- palmierite-type barium orthovanadate, hydrogen interstitial (H_i): ML-HSE06 (remark: further charges may be stable) (+1/0) level relative to the valence band maximum 3.72 eV
- Ti4Ag2O9 (No. 12), niobium-for-titanium substitution (Nb_Ti): ML-DD-RSH-CAM (remark: further charges may be stable) (+1/0) level relative to the valence band maximum 3.06 eV
- Sc6CrO12 (R-3), interstitial O: ML-r²SCAN with HSE06 band edges (remark: further charges may be stable) (+1/0) level relative to the valence band maximum 0.93 eV
- ZnCa5O6 (No. 12), aluminum-for-zinc substitution (Al_Zn): ML-r²SCAN with HSE06 band edges (remark: further charges may be stable) (+1/0) level relative to the valence band maximum 4.51 eV
- CuBiO2 (No. 11), tin-for-bismuth substitution (Sn_Bi): ML-HSE06 (remark: further charges may be stable) (+1/0) level relative to the valence band maximum 1.17 eV
- GaIn2Cu3Se6 (No. 5), tin-for-indium substitution (Sn_In): ML-HSE06 (remark: further charges may be stable) (+1/0) level relative to the valence band maximum 0.94 eV
- calcium metavanadate (No. 12), lanthanum-for-calcium substitution (La_Ca): ML-r²SCAN with HSE06 band edges (remark: further charges may be stable) (+1/0) level relative to the valence band maximum 3.51 eV
- Ge2SiO6 (No. 15), bismuth-for-germanium substitution (Bi_Ge): ML-r²SCAN with HSE06 band edges (remark: further charges may be stable) (+1/0) level relative to the valence band maximum 2.62 eV
- ScRbBa2S4 (No. 42), fluorine-for-sulfur substitution (F_S): ML-r²SCAN with HSE06 band edges (remark: further charges may be stable) (+1/0) level relative to the valence band maximum 3.04 eV
- gallium(III) arsenate (No. 13), arsenic on the gallium site (As_Ga): ML-HSE06 (remark: further charges may be stable) (+1/0) level relative to the valence band maximum 2.89 eV
- TlNa2CsCl4F2 (No. 11), cesium-site vacancy (V_Cs): ML-HSE06 (remark: further charges may be stable) (+1/0) level relative to the valence band maximum 0.75 eV
- ZnInGaO4 (R3m), Sn on Ga's site: ML-HSE06 (remark: further charges may be stable) (+1/0) level relative to the valence band maximum 3.02 eV
- ZnHg3S4 (No. 215), praseodymium-for-zinc substitution (Pr_Zn): ML-r²SCAN+rVV10 with HSE06 band edges (remark: further charges may be stable; 4f levels left out) (+1/0) level relative to the valence band maximum 1.01 eV
- Be4Se3S (No. 215), sulfur on the beryllium site (S_Be): ML-DD-RSH-CAM (remark: further charges may be stable) (+1/0) level relative to the valence band maximum 1.00 eV
- Ca3Ce2ZrP6 (C2/m), P vacancy: ML-DD-RSH-CAM (remark: further charges may be stable) (+1/0) level relative to the valence band maximum 0.74 eV
- AgRb2F5 (No. 123), oxygen-for-fluorine substitution (O_F): ML-r²SCAN with HSE06 band edges (remark: further charges may be stable) (+1/0) level relative to the valence band maximum 0.52 eV
- ZnSr2O3 (No. 62), erbium-for-zinc substitution (Er_Zn): ML-r²SCAN with HSE06 band edges (remark: further charges may be stable; 4f levels left out) (+1/0) level relative to the valence band maximum 4.23 eV
- magnesium tellurite molybdate (No. 18), chromium-for-magnesium substitution (Cr_Mg): ML-r²SCAN+rVV10 with HSE06 band edges (remark: further charges may be stable) (+1/0) level relative to the valence band maximum 3.55 eV
- ZrSe3 (P21/m), N on Se's site: ML-HSE06 (remark: further charges may be stable) (+1/0) level relative to the valence band maximum 0.01 eV
- NH4(HF)4F (I41/a), Se on N's site: ML-HSE06 (remark: further charges may be stable) (+1/0) level relative to the valence band maximum 4.94 eV
- Ti3O3N2 (No. 63), chlorine-for-oxygen substitution (Cl_O): ML-HSE06 (remark: further charges may be stable) (+1/0) level relative to the valence band maximum 2.83 eV
- HgSrS2 (No. 58), interstitial sulfur (S_i): ML-HSE06 (remark: further charges may be stable) (+1/0) level relative to the valence band maximum 0.63 eV
- TiGeO4 (No. 109), interstitial titanium (Ti_i): ML-r²SCAN with HSE06 band edges (remark: further charges may be stable) (+1/0) level relative to the valence band maximum 3.11 eV